Calculated results with some random noise added

Within approximate HSE06, substitutional Ba on the Hf sublattice next to a V_O vacancy in monoclinic HfO2 (remark: at or just beyond a band edge in HSE06) is found to have a -3/-4 thermodynamic level (from VBM) of 5.31 eV.